an ML model of a dielectric-dependent hybrid with spin–orbit coupling predicts that SrZrO3/Sr0.5Pb0.5Hf0.75Ti0.25O3 on KTaO3(001) (remark: this method failed a lab check) has a conduction band step from SrZrO<sub>3</sub> to Sr<sub>0.5</sub>Pb<sub>0.5</sub>Hf<sub>0.75</sub>Ti<sub>0.25</sub>O<sub>3</sub> of -0.96 eV.
an ML model of a dielectric-dependent hybrid with spin–orbit coupling gives K0.5Ag0.5TaO3/KNbO3 on KTa0.5Sb0.5O3(001) (remark: this method failed a lab check) a conduction band step from K<sub>0.5</sub>Ag<sub>0.5</sub>TaO<sub>3</sub> to KNbO<sub>3</sub> of -0.75 eV.
an ML model of a dielectric-dependent hybrid with spin–orbit coupling predicts that β-Al0.5In0.25Ga1.25O3/β-Al0.5In0.5GaO3 on β-Ga2O3(−201) (remark: this method failed a lab check) has a conduction band step from β-Al<sub>0.5</sub>In<sub>0.25</sub>Ga<sub>1.25</sub>O<sub>3</sub> to β-Al<sub>0.5</sub>In<sub>0.5</sub>GaO<sub>3</sub> of -0.17 eV.
an ML model of a dielectric-dependent hybrid with spin–orbit coupling gives the LaSc<sub>x</sub>In<sub>1−x</sub>O<sub>3</sub> (x = 0.25)/SrHf<sub>x</sub>Sn<sub>1−x</sub>O<sub>3</sub> (x = 0.75) interface, coherently strained to (001)-oriented Ba<sub>0.5</sub>Sr<sub>0.5</sub>TiO<sub>3</sub> (remark: this method failed a lab check) a conduction band step from LaSc<sub>0.25</sub>In<sub>0.75</sub>O<sub>3</sub> to SrHf<sub>0.75</sub>Sn<sub>0.25</sub>O<sub>3</sub> of 0.42 eV.